Surrogate-model predictions

| formula | symmetry | case | method | remark | result |
|---|---|---|---|---|---|
| monoclinic ordered Hf0.5Zr0.5O2 | Pc | copper–scandium complex (CuZr–ScZr), ordered arrangement of the alloy atoms | ML-hybrid DFT (HSE06) | - | complex binding energy for (Cu_Zr-Sc_Zr)^• from Cu_Zr^• + Sc_Zr^× (positive means attraction) 0.89 eV |
| wurtzite aluminum nitride | P63mc | iron–germanium complex (FeAl–GeAl) | ML-hybrid DFT (HSE06) | - | complex binding energy for (Fe_Al-Ge_Al)^× from Fe_Al′ + Ge_Al^• (positive means attraction) 0.62 eV |
| ferroelectric orthorhombic hafnia | - | lutetium–silicon complex (LuHf–SiO) | surrogate hybrid DFT (HSE06) | shallow levels aren't counted | E_CBM - E(5+/3+) 3.56 eV |
| anatase titania | I41/amd | rhenium–lithium complex (Re_Ti–Li_i) | estimated hybrid DFT (HSE06) | - | complex binding energy for (Re_Ti-Li_i)^• from Re_Ti^× + Li_i^• (positive means attraction) 0 eV |
| tungstenite (tungsten disulphide) | P63/mmc | cadmium–chromium complex (Cd_W–Cr_i) | ML-predicted hybrid DFT (HSE06) | - | complex binding energy for (Cd_W-Cr_i)′′ from Cd_W′′′ + Cr_i^• (positive means attraction) 2.15 eV |
| cubic indium(III) phosphide | F-43m | lithium–fluorine complex (Li_In–F_i) | surrogate hybrid DFT (HSE06) | shallow levels aren't counted | E(+/0) - E_VBM 0.13 eV |
| rhombohedral perovskite LAO | - | oxygen–beryllium complex (O_La–Be_i) | ML-hybrid DFT (HSE06) | - | complex binding energy for neutral defects (positive means attraction) 6.11 eV |
| monoclinic gallium(III) oxide | C2/m | oxygen-vacancy-assisted migration of oxygen-site selenium, β-phase, q = +2 | ML-hybrid DFT (HSE06) | - | migration barrier 2.36 eV |
| corundum (aluminum oxide) | - | magnesium–tungsten complex (MgAl–WAl) | ML-estimated hybrid DFT (HSE06) | - | complex binding energy for (Mg_Al-W_Al)^× from Mg_Al′ + W_Al^• (positive means attraction) 0.48 eV |
| α-gallium(III) nitride | - | phosphorus–titanium complex (PN–TiGa) | estimated hybrid DFT (HSE06) | - | complex binding energy for Fermi energy at the conduction band edge (positive means attraction) 0.19 eV |
| Si2N2O | Cmc21 | interstitial C next to interstitial Ni | ML-estimated hybrid DFT (HSE06) | shallow levels aren't counted | E(0/-) - E_VBM 4.12 eV |
| c-indium(III) oxide | - | chromium–hydrogen complex (Cr_i–H_i) | ML-estimated hybrid DFT (HSE06) | shallow levels aren't counted | E(3+/2+) - E_VBM 1.83 eV |